Estimates, from a fitted model

For each compound: ML-estimated enthalpy of formation [eV/atom]; ML-estimated Debye temperature [kelvin]; ML-estimated Young's modulus [GPa]
HfIr is -1.0, 233, 159
YbMo2 is 0.00, 243, 122
Rb2Zn2P2PdO10 is -2.1, 355, 77
GeIN is -0.12, 216, 50
CsNaIr2SeS4 is -0.77, 219, 67
Fe3Mo is 0.02, 478, 280
Ba5Ga3 is -0.37, 134, 22.0
Bi(RhO2)3 is -1.0, 381, 175
I41/a Cu2HgTe4 is -0.16, 154, 39.8
CaSb3 is -0.51, 198, 52
TaBe3AsF16 is -3.1, 272, 31.2
Co2.1Sr0.9Se4 is -0.75, 237, 61
Cl6DyRb3 is -2.4, 162, 20.0
CoReO4 is -1.6, 428, 195
NbP0.855As0.095 is -1.0, 533, 283
Mn3Se2 is -0.52, 260, 72